Crystal & Symmetry & System & Method & Remark & Result \\
\hline
Sc$_{2}$FeCuO$_{6}$(001) slab & Cm, no. 8 & - & ML-r2SCAN+U & - & ionization potential 6.37 eV \\
amorphous Sr2Dy2O7 on InAs & - & - & ML-r2SCAN with hybrid band edges & a learned potential made the glass; this method failed a lab check; 4f levels left out & electron barrier 3.08 eV \\
Nb$_{3}$Pu$_{2}$Y$_{2}$Cs$_{7}$Se$_{17}$ & P3m1, no. 156 & temperature: 300 & ML-r2SCAN+rVV10 & - & mean lattice thermal conductivity with one isotope of each element at 300 K by the Boltzmann equation in r2SCAN 0.61 W/(m K) \\
W (110)/MoO$_{2}$ (100) (tugarinovite type) & - & - & ML-r2SCAN+rVV10 & this method failed a lab check & work of separation 2.75 J/m² \\
ThFe2SiC & Cmcm & (100) surface & ML-r2SCAN meta-GGA & - & work function 3.68 eV \\
TiFeSnO2 & P2/m & - & ML-r2SCAN+rVV10 & - & estimated band gap 0.00 eV \\
La$_{3}$CaGe$_{2}$ & Pmc2$_{1}$, no. 26 & - & ML-GGA-PBEsol & - & bulk modulus 46.2 GPa \\
amorphous Ta49Ni38Ti13 oxide & - & - & ML-r2SCAN meta-GGA & a learned potential made the glass & static dielectric constant 18.1 \\
Y solute in Ni at 450 K & - & - & ML-r2SCAN meta-GGA & - & free energy of segregation to grain boundaries -1.70 eV \\
Ag$_{2}$MgSc$_{3}$ & P4/mmm, no. 123 & - & ML-r2SCAN meta-GGA & - & bulk modulus 71 GPa \\
SrHf(BO$_3$)$_2$ & R$\bar{3}$ & - & ML-r2SCAN meta-GGA & - & static dielectric constant 11.0 \\
CaB$_{2}$C$_{16}$ & Cmmm, no. 65 & - & ML-r2SCAN, quasi-harmonic to first order & - & mean linear thermal expansion at 300 K by r2SCAN 2.9 10⁻⁶/K \\
KPd$_{12}$Ge$_{6}$ & R-3, no. 148 & - & ML-r2SCAN+rVV10 & - & shear modulus 31.9 GPa \\
WSc$_{2}$N$_{4}$(0001) slab & P-6m2, no. 187 & - & ML-r2SCAN meta-GGA & - & adsorption energy of H by r2SCAN -0.72 eV \\
In$_{3}$Mg$_{4}$Li$_{3}$Ba$_{2}$Te$_{12}$ & P4/nbm, no. 125 & - & ML-r2SCAN+rVV10, quasi-harmonic to first order & - & mean linear thermal expansion at 300 K by r2SCAN 13.4 10⁻⁶/K \\
Pt & - & dilute-limit Fe incorporation & ML-r2SCAN meta-GGA & - & heat of solution from its element -1.36 eV \\
SrHf on amorphous Al2O3 & - & - & ML-r2SCAN meta-GGA & a learned potential made the glass & unrelaxed work of separation 2.48 J/m² \\
Sn$_{2}$ReNb$_{5}$ & I4/mmm, no. 139 & - & ML-r2SCAN meta-GGA & - & formation energy -0.16 eV/atom \\
Hf$_{2}$MgO$_{5}$(110) slab & C2/c, no. 15 & from the bulk band edges & ML-HSE06 hybrid DFT & - & ionization potential 8.06 eV \\
Ag4Au4Sn & I4/mmm & - & ML-PBEsol + spin-orbit coupling & - & resistivity at 300 K 8.5 μΩ cm \\
LaPb$_{3}$ (100)/Nb$_{3}$Sn (100) interface, lattice match 3 & - & - & ML-r2SCAN+rVV10 & this method failed a lab check & work of separation 2.38 J/m² \\
N solute in Ni at 900 K & - & - & ML-r2SCAN meta-GGA & - & free energy of segregation to grain boundaries -0.79 eV \\
Ta$_{3}$Lu$_{3}$Rb$_{3}$IO$_{17}$ & Cmcm, no. 63 & - & ML-r2SCAN meta-GGA & - & electronic permittivity 3.75 \\
a-SiO$_{2}$ with a Mo$_{3}$Pb metal gate & - & - & ML-r2SCAN meta-GGA & a learned potential made the glass; this method failed a lab check & effective work function 4.18 eV \\
Ca5Mn2NbAl6 & I4/mcm & (001) surface & ML-r2SCAN meta-GGA & - & adsorption energy of OH by r2SCAN -2.18 eV \\
Ca10Al9Zn13Ag2W6 & Cmcm & - & ML-r2SCAN meta-GGA & - & bulk modulus 73 GPa \\
ScGeAu2 & P63/mmc & Au and Ge on each other's sites, charge: 0 & ML-r2SCAN meta-GGA & - & energy to exchange two nearby atoms 0.71 eV \\
amorphous Si0.6Ti0.4O2 on GaN & - & - & ML-r2SCAN with hybrid band edges & a learned potential made the glass; this method failed a lab check & electron barrier 1.83 eV \\
amorphous La46Ti31Ni23 oxide & - & - & ML-r2SCAN+rVV10 & a learned potential made the glass & formation energy -3.31 eV/atom \\
CoLa$_{3}$N & Cmcm, no. 63 & neutral missing N atom, μ_N at the N-rich limit & ML-r2SCAN meta-GGA & - & formation energy 3.10 eV \\
FeRb$_{2}$Cl$_{2}$F$_{2}$ & C2/m, no. 12 & - & ML-HSE06 hybrid DFT & - & electronic permittivity 2.47 \\
AgCO$_{2}$F$_{2}$ & P2$_{1}$/c, no. 14 & - & ML-r2SCAN meta-GGA & - & hole mass 2.60 m_e \\